Machine-learning estimates for possibly hypothetical materials (not simulated directly).

ML-r2SCAN+rVV10 predicts that Zn$_2$MnMoS$_6$ [I$\bar{4}$m2, tetragonal] has a lead of parallel spins over the best other order of -34 meV per magnetic atom. ML-DFT (r2SCAN) predicts that Nb$_2$Fe$_{21}$B$_6$ [Fm$\bar{3}$m, cubic] has a lead of parallel spins over the best other order of 53 meV per magnetic atom. ML-DFT (r2SCAN) gives Zr$_3$Mn$_3$Ge$_4$W [Pmn2$_1$, orthorhombic] a lead of parallel spins over the best other order of -20 meV per magnetic atom. ML-r2SCAN+U predicts that Cu$_2$ZnTiO$_5$ [Cmmm, orthorhombic] has a lead of parallel spins over the best other order of -23 meV per magnetic atom. ML-DFT (r2SCAN) predicts that NaSn$_2$MoF$_8$ [Cc, monoclinic] has a lead of parallel spins over the best other order of 0 meV per magnetic atom. ML-r2SCAN+rVV10 predicts that Ti$_9$Mn$_6$Se$_{35}$ [P$\bar{3}$m1, trigonal] has a lead of parallel spins over the best other order of 1 meV per magnetic atom. ML-r2SCAN+U+rVV10 gives HgCr$_2$O$_7$ [C2/c, monoclinic] a lead of parallel spins over the best other order of -2 meV per magnetic atom. ML-DFT (r2SCAN) predicts that Ag$_{21}$Mn$_3$Si$_7$LaO$_{32}$ [R3, rhombohedral] has a lead of parallel spins over the best other order of 2 meV per magnetic atom. ML-r2SCAN+U predicts that LiMg$_7$V$_{15}$NbO$_{32}$ [P1, triclinic] has a lead of parallel spins over the best other order of -33 meV per magnetic atom. ML-DFT (r2SCAN) gives LuCo2In2 [Pbcm] a lead of parallel spins over the best other order of -20 meV per magnetic atom. ML-DFT (r2SCAN) gives monoclinic europium orthosilicate a lead of parallel spins over the best other order of 4 meV per magnetic atom. ML-DFT (r2SCAN) gives Sm2Co15Ga2 [R-3m] (remark: 4f moments left out) a lead of parallel spins over the best other order of 76 meV per magnetic atom.